Estimates for ideal, clean interfaces

compound	theory	remark	result
P4/mmm FePd(001) on Pnma TcP3(100)	estimated r2SCAN+rVV10	this method failed a lab check: work of separation	work of separation per unit area 3.92 J/m^2
Im-3m Ta(110) on P21212 Pd7Se4(010)	estimated r2SCAN+rVV10	-	work of separation per unit area 3.86 J/m^2
R-3m KPrO2(0001) on F-43m GaN(110)	estimated r2SCAN+rVV10	-	work of separation per unit area 0.65 J/m^2
TiAl(101) on V2O5(001) (shcherbinaite structure)	estimated r2SCAN+rVV10	this method failed a lab check: a work of adhesion's change between two substrates	interface separation energy 3.06 J/m^2
P63/mmc NiAs(10-10) on Pnma Ir2Si(010)	estimated r2SCAN+rVV10	-	work of separation per unit area 2.43 J/m^2
Pm-3m UO3(100) on I-4 ZnGa2Te4(100)	estimated r2SCAN+rVV10	-	work of separation per unit area 0.45 J/m^2
Pm-3m LaCd(110) on Im-3m Ta(100)	estimated r2SCAN+rVV10	-	work of separation per unit area 2.76 J/m^2
Pa-3 PdAs2(111) on Fddd TiGe2(001)	estimated r2SCAN+rVV10	-	work of separation per unit area 2.36 J/m^2
Pm-3m HoMg(100) on R-3m CuCrO2(1-102)	estimated r2SCAN+rVV10	this method failed a lab check: work of separation	work of separation per unit area 2.6 J/m^2
P63/mmc Pt2B(0001) on Pm-3m TbZn(110)	estimated r2SCAN+rVV10	-	work of separation per unit area 3.72 J/m^2
Pnna GeAsSe(001) on Pnma LaBO3(101)	estimated r2SCAN+rVV10	-	work of separation per unit area 0.36 J/m^2
P-6m2 LiPd(10-10) on R-3m NaYS2(0001)	estimated r2SCAN+rVV10	this method failed a lab check: work of separation	work of separation per unit area 0.77 J/m^2
Pnma PtSi(101) on I41/a BaMoO4(101)	estimated r2SCAN+rVV10	this method failed a lab check: work of separation	work of separation per unit area 0.64 J/m^2
Pm-3m Sc3InN(100) on Fm-3m VH2(111)	estimated r2SCAN+rVV10	-	work of separation per unit area 2.15 J/m^2
Pnma Ru2Si(001) on Fm-3m Rh(100)	estimated r2SCAN+rVV10	-	work of separation per unit area 4.82 J/m^2
P4/mbm Ta3B2(100) on Fm-3m PmPo(100)	estimated r2SCAN+rVV10	-	work of separation per unit area 2.36 J/m^2